Machine-learning estimates, not calculations

Within estimated r²SCAN+rVV10, Fm-3m TaN(100) on P213 RuGe(100) (remark: this method failed a lab check: work of separation) is found to have an interface separation energy of 3.02 J m⁻².
Within estimated r²SCAN+rVV10, Zr3Te (100) [I-4] on top of Ir (110) [Fm-3m] is found to have an interface separation energy of 5.22 J m⁻².
Within estimated r²SCAN+rVV10, ZrGe2 (001) [Cmcm] on top of HfGeO4 (103) [I4_1/a] (remark: this method failed a lab check: work of separation) is found to have an interface separation energy of 1.68 J m⁻².
Within estimated r²SCAN+rVV10, Mo2N (001) [I4_1/amd] on top of Cu2CdSnTe4 (001) [I-42m] (remark: this method failed a lab check: work of separation) is found to have an interface separation energy of 1.92 J m⁻².
Ca2Si (100) [Pnma] on top of BaCl2 (100) [Pnma] was studied in estimated r²SCAN+rVV10, where its interface separation energy equals 0.61 J m⁻².
LaRhO3 (110) [Pnma] on top of ScAl3N4 (010) [Cm] [wurtzite (11-20)] was studied in estimated r²SCAN+rVV10, where its interface separation energy equals 2.12 J m⁻².
tugarinovite-structured MoO2 (100) covered by Pb (001) was studied in estimated r²SCAN+rVV10 (remark: this method has passed no lab check, and failed one on pairs that react), where its work of interfacial separation per unit area equals 0.66 J m⁻².
Within estimated r²SCAN+rVV10, PaAs2 (001) [P4/nmm] on top of HfS3 (001) [P2_1/m] (remark: this method failed a lab check: work of separation) is found to have an interface separation energy of 0.35 J m⁻².
Cu (110) [Fm-3m] on top of LaCuO3 (01-12) [R-3c] was studied in estimated r²SCAN+rVV10, where its interface separation energy equals 3.06 J m⁻².
MoS2 (0001) [P6_3/mmc] on top of AgCoO2 (0001) [P6_3/mmc] was studied in estimated r²SCAN+rVV10, where its interface separation energy equals 1.09 J m⁻².
Within estimated r²SCAN+rVV10, OsAl2 (001) [I4/mmm] on top of CuInO2 (01-12) [R-3m] is found to have an interface separation energy of 2.37 J m⁻².
I4/mmm SrGa4(101) on Pm-3m Sc3InN(100) was studied in estimated r²SCAN+rVV10, where its interface separation energy equals 2.2 J m⁻².
Within estimated r²SCAN+rVV10, LaCu2 (10-10) [P6/mmm] on top of SrUO4 (01-12) [R-3m] (remark: this method failed a lab check: work of separation) is found to have an interface separation energy of 2.06 J m⁻².
I4/mcm Zr2Ni(101) on P-3m1 MgCl2(0001) was studied in estimated r²SCAN+rVV10 (remark: this method failed a lab check: work of separation), where its interface separation energy equals 0.39 J m⁻².
Within estimated r²SCAN+rVV10, KNdS2 (10-14) [R-3m] on top of BaF2 (110) [Fm-3m] is found to have an interface separation energy of 0.64 J m⁻².
NaYS2 (0001) [R-3m] on top of KZnF3 (100) [Pm-3m] was studied in estimated r²SCAN+rVV10, where its interface separation energy equals 0.85 J m⁻².
Within estimated r²SCAN+rVV10, Pm-3n V3Ge(110) on R-3m Y2C(0001) is found to have an interface separation energy of 2.65 J m⁻².
Ce(111) on Hf-ended HfB2(0001) (aluminium diboride structure) was studied in estimated r²SCAN+rVV10 (remark: this method has passed no lab check, and failed one on pairs that react), where its work of interfacial separation per unit area equals 3.1 J m⁻².
Ni2In3 (0001) [P-3m1] on top of HfSi (001) [Pnma] was studied in estimated r²SCAN+rVV10, where its interface separation energy equals 2.21 J m⁻².
Within estimated r²SCAN+rVV10, IrO2 (100) [P4_2/mnm] on top of MnAs (10-10) [P6_3/mmc] is found to have an interface separation energy of 2.43 J m⁻².
I4/mmm Ba4As2O(001) on Fm-3m SrCl2(110) was studied in estimated r²SCAN+rVV10, where its interface separation energy equals 0.38 J m⁻².
Tl (0001) [P6_3/mmc] on top of KErS2 (10-14) [R-3m] was studied in estimated r²SCAN+rVV10 (remark: this method failed a lab check: work of separation), where its interface separation energy equals 0.53 J m⁻².
MgS (100) [Fm-3m] on top of BaHfN2 (001) [P4/nmm] was studied in estimated r²SCAN+rVV10, where its interface separation energy equals 0.6 J m⁻².
Within estimated r²SCAN+rVV10, Pbca HfO2(001) on F-43m BN(100) is found to have an interface separation energy of 4.49 J m⁻².